ruthenium(0001) on a titanium dioxide (001) (anatase type) substrate / ML-r2SCAN+rVV10 (remark: this method failed a lab check) / ideal work of separation 1.66 J/m^2